Within ML-r2SCAN on a learned potential's paths, Ca migration by the vacancy mechanism in CaAl2Se(BSe3)2 (R-3c) (charge: 2, path: the easiest) is found to have a diffusion energy barrier of 1.68 eV.
Within ML-r2SCAN on a learned potential's paths, Vac_Sn migration in Pd3SnAl2 (P4/mmm) (path: the easiest) is found to have a diffusion energy barrier of 0.58 eV.
Within ML-r2SCAN on a learned potential's paths, W migration by the vacancy mechanism in W2B (I4/mcm) (path: the easiest) is found to have a diffusion energy barrier of 2.90 eV.
Interstitial Al diffusion in Sr3AlSbO7 (I4mm) (ion charge: 2, path: the easiest) was studied in ML-HSE06 on a learned potential's paths, where its diffusion energy barrier equals 1.28 eV.
Vac_Pt migration in Hf3TePt2 (Cc) (path: the easiest) was studied in ML-r2SCAN on a learned potential's paths, where its diffusion energy barrier equals 2.14 eV.
Vac_Pa migration in Na3PaO4 (P2/c) (ion charge: 2, path: the easiest) was studied in ML-r2SCAN on a learned potential's paths, where its diffusion energy barrier equals 2.76 eV.
Vac_Au migration in PdAu3 (Pm-3m) (path: the easiest) was studied in ML-r2SCAN on a learned potential's paths, where its diffusion energy barrier equals 0.67 eV.
Interstitial Cd diffusion in Na2CdTeS (Ima2) (ion charge: 1, path: the easiest) was studied in ML-r2SCAN on a learned potential's paths, where its diffusion energy barrier equals 0.26 eV.
O migration by the vacancy mechanism in Li2BiTaO6 (Pc) (charge: -2, path: the easiest) was studied in ML-r2SCAN on a learned potential's paths, where its diffusion energy barrier equals 0.94 eV.
Within ML-r2SCAN on a learned potential's paths, Vac_Nb migration in Nb5Sn3 (I4/mcm) (path: the easiest) is found to have a diffusion energy barrier of 1.08 eV.
Sr migration by the interstitial mechanism in SrLi2Al4Te7O2 (C2/c) (charge: 2, path: the easiest) was studied in ML-r2SCAN on a learned potential's paths, where its diffusion energy barrier equals 0.93 eV.
Within ML-r2SCAN+rVV10 on a learned potential's paths, Se migration by the interstitial mechanism in BaFe2GeSe6 (P32) (path: the easiest) is found to have a diffusion energy barrier of 0.48 eV.